# Surrogate-model predictions for possibly hypothetical materials (not simulated directly)

CsCd(NO3)F2 (P63/mmc) / ML-r²SCAN+rVV10, averaged at 300 K / direction-averaged hole mass 12.3 mₑ
Ta3NbAs4O20 (Pm) / ML-DFT (r2SCAN) / hole effective mass mh* 6.8 mₑ
triclinic ScGaSiO5 (P-1) / ML-DFT (r2SCAN) / hole effective mass mh* 3.7 mₑ
Al2SnS (I-42d) / ML-HSE06 with spin-orbit coupling where it matters, averaged at 300 K, over all directions / average hole effective mass (HSE06) 0.70 mₑ
monoclinic NaAsTe2 (C2/c) / ML-r²SCAN+rVV10 / hole effective mass mh* 0.70 mₑ
cubic Tl4CaPu3O12 (Im-3m) / ML-DFT (r2SCAN) / hole effective mass mh* 1.55 mₑ
triclinic TaIrO4 (P-1) / ML-r²SCAN+U / hole effective mass mh* 1.99 mₑ
hexagonal LaHTe (P-6m2) / ML-DFT (r2SCAN) / hole effective mass mh* 0.57 mₑ
tetragonal Li6Al3Cr5Cl2O17 (I-4) / ML-r²SCAN+U / hole effective mass mh* 9.0 mₑ
monoclinic Rb2CeSc2In4Te12 (C2/m) / ML-r²SCAN+rVV10 / hole effective mass mh* 1.05 mₑ
Ca7CdI16 (P-6m2) / ML-r²SCAN+rVV10 / hole effective mass mh* 1.82 mₑ
monoclinic BiUS4 (C2/m) / ML-r²SCAN+rVV10 / hole effective mass mh* 2.90 mₑ
monoclinic NaCsBeCl4 (P21/m) / ML-r²SCAN+rVV10 / hole effective mass mh* 2.23 mₑ
rhombohedral SiCO4 (R32) / ML-r²SCAN+rVV10, without spin-orbit coupling, averaged at 300 K, over all directions / direction-averaged hole mass 6.5 mₑ
triclinic Se13H11FO4 (P-1) / ML-r²SCAN+rVV10 / hole effective mass mh* 4.0 mₑ
orthorhombic CaZr(VO4)2 (Pnma) / ML-DFT (r2SCAN) / hole effective mass mh* 4.0 mₑ
CaNb6Sb2S24 (Pa-3) / ML-HSE06 with spin-orbit coupling where it matters, averaged at 300 K, over all directions / average hole effective mass (HSE06) 4.2 mₑ
monoclinic MnHC5O4 (C2/m) / ML-DFT (r2SCAN) / hole effective mass mh* 14.1 mₑ
monoclinic Li2VF4 (P21/c) / ML-DFT (r2SCAN) / hole effective mass mh* 27.8 mₑ
trigonal BaTi(PO4)2 (P-3m1) / ML-DFT (r2SCAN) / hole effective mass mh* 3.06 mₑ
hexagonal Sr2Si3O8 (P63mc) / ML-DFT (r2SCAN) / hole effective mass mh* 5.0 mₑ
rhombohedral GaAlTa2O6 (R3) / ML-r²SCAN+U / hole effective mass mh* 1.34 mₑ
monoclinic ScInAl2Te6 (C2/c) / ML-DFT (r2SCAN) / hole effective mass mh* 0.62 mₑ
orthorhombic SnB5As3S6 (Pmmn) / ML-r²SCAN+rVV10 / hole effective mass mh* 0.63 mₑ
TbBiO3 (P63cm) / ML-DFT (r2SCAN) / hole effective mass mh* 2.08 mₑ
monoclinic Sr2Mg(AsO4)2 (C2) / ML-DFT (r2SCAN) / hole effective mass mh* 6.2 mₑ
triclinic LaBi6O4(AsO4)4 (P-1) / ML-DFT (r2SCAN) / hole effective mass mh* 8.0 mₑ
Na5BrCl4 (R-3m) / ML-r²SCAN+rVV10 / hole effective mass mh* 2.72 mₑ
orthorhombic BeGa4P4Se (Pmn21) / an ML model of a calculation of effective masses (r²SCAN on HSE06+D3's structure, without spin-orbit coupling) / direction-averaged hole mass 0.49 mₑ
Y3CrInAgSe8 (P4/mmm) / ML-HSE06 with spin-orbit coupling where it matters, averaged at 300 K, over all directions / average hole effective mass (HSE06) 0.52 mₑ
triclinic LiScTl3In2Cl15 (P1) / ML-r²SCAN+rVV10 / hole effective mass mh* 4.0 mₑ
tetragonal Sr3Tb2O5Cl2 (I4/mmm) / ML-DFT (r2SCAN) / hole effective mass mh* 1.69 mₑ